# Learned estimates of DFT results for materials that may not exist

At the ML-DFT (r2SCAN) level, SrMg2In6Ge6 (I4/mmm) shows a bulk modulus B of 49.0 GPa.

According to ML-r2SCAN+rVV10, BeCuN (C2/c) has a bulk modulus B of 146 GPa.

According to ML-DFT (r2SCAN), CsInP (Immm) has a bulk modulus B of 19.7 GPa.

According to ML-DFT (r2SCAN), MnSc3Ir (Immm) has a bulk modulus B of 90 GPa.

According to ML-r2SCAN+rVV10, La4Cu6MgS10 (P-1) has a bulk modulus B of 80 GPa.

At the ML-DFT (r2SCAN) level, CsNa2AsO4 (I-42m) shows a bulk modulus B of 45.9 GPa.

At the ML-DFT (r2SCAN) level, V4Cr3Pt (P4/mmm) shows a bulk modulus B of 144 GPa.

According to ML-DFT (r2SCAN), Sc2WO6 (P2_1/c) has a bulk modulus B of 147 GPa.